Datasheet — calcium scandium chloride (Ca2ScCl7)
ML-estimated direct bandgap ........ 5.8 eV